# Approximate values from a learned model for possibly hypothetical materials

non-crystalline 44.7TiO2-17.4B2O3-31.1SiO2-6.8La2O3 (mol%) by ML-r²SCAN+rVV10 (remark: a learned potential made the glass) → formation energy per atom -3.07 eV/atom
amorphous La54Hf39Pb4Te3 oxide by ML-r²SCAN (remark: a learned potential made the glass) → ε(0) 23.0
ScIrGa (space group Pm-3m) by ML-r²SCAN → E_form -0.83 eV/atom
C6H4ZnN5 (space group P-1), (021) surface, from the bulk band edges by ML-HSE06 → ionisation energy 7.30 eV
CaCo2Sc2 (space group P21/m) by ML-r²SCAN → estimated energy gap 0.00 eV
LaYTeO6 (space group P321) by ML-HSE06 → electronic dielectric constant 3.50
non-crystalline Mo71Hf22N7 by ML-r²SCAN (remark: a learned potential made the glass) → density 10.93 g/cm3
BaZrS3 (space group Pnma) by ML-r²SCAN+rVV10 → E_form -2.17 eV/atom